hexagonal La<sub>4</sub>CdSi<sub>3</sub>O<sub>13</sub> (P6<sub>3</sub>) was studied in ML-DFT (r2SCAN), where its vibrational free energy (100 K) equals 71 meV/atom. cubic VFeCoGe (F-43m) was studied in ML-DFT (r2SCAN), where its vibrational free energy (100 K) equals 39 meV/atom. Within ML-r2SCAN+U, perovskite HoGaO<sub>3</sub> is found to have a vibrational free energy (100 K) of 62 meV/atom. Within ML-DFT (r2SCAN), tetragonal K<sub>2</sub>MgP<sub>4</sub>O<sub>12</sub> (I-4) is found to have a vibrational free energy (100 K) of 91 meV/atom.